Learned estimates of DFT results for possibly hypothetical materials

compound, theory, remark, n-type SBH [eV]
PdSn/AlN(0001) metal-semiconductor junction, ML-r2SCAN with HSE06 band edges, this method failed a lab check, 2.56
LaGe on N-terminated diamond(001), ML-r2SCAN with HSE06 band edges, this method failed a lab check, 3.41
CoGa3/diamond(001) metal-semiconductor junction, ML-r2SCAN with HSE06 band edges, this method failed a lab check, 4.56
CuS2/diamond(001) metal-semiconductor junction, ML-r2SCAN with HSE06 band edges, this method failed a lab check, 3.81
NbB/Cd2SeTe(110) metal-semiconductor junction, ML-r2SCAN with HSE06 band edges, this method failed a lab check, -0.23
ZrVSi/AlGaN2(000-1) metal-semiconductor junction, ML-r2SCAN with HSE06 band edges, this method failed a lab check, 1.94
Pd5In3 on GaSb(001), ML-r2SCAN with HSE06 band edges, this method failed a lab check, 0.35
"EuSi2/Si(001) metal-semiconductor junction, with Cl segregation", ML-r2SCAN with HSE06 band edges, this method failed a lab check, 0.61